Values estimated by a neural network for possibly hypothetical materials:

| crystal | theory | remark | work of separation [J/m²] |
|---|---|---|---|
| Zn(0001) on Ti-ended Ti2AlC(0001) (211 MAX structure) | ML-r2SCAN+rVV10 | this method failed a lab check | 3.52 |
| CuPd(110) on NiGe(011) (MnP structure) | ML-r2SCAN+rVV10 | this method failed a lab check | 2.87 |
| delafossite-structured CuAlO<sub>2</sub> (01−12)/In (101) interface | ML-r2SCAN+rVV10 | this method failed a lab check | 0.68 |
| rock salt-structured VN (001)/Ta (110) interface | ML-r2SCAN+rVV10 | this method failed a lab check | 3.19 |
| rock salt-structured TaC (110)/CuPd (110) interface | ML-r2SCAN+rVV10 | this method failed a lab check | 3.98 |
| ilmenite-structured ZnTiO<sub>3</sub> (0001)/Cu (001) interface | ML-r2SCAN+rVV10 | this method failed a lab check | 1.19 |
| Cd(0001) on TaB(101) (CrB structure) | ML-r2SCAN+rVV10 | this method failed a lab check | 2.06 |
| CuAl2-structured Mo<sub>2</sub>B (101)/Zn (0001) interface | ML-r2SCAN+rVV10 | this method failed a lab check | 3.14 |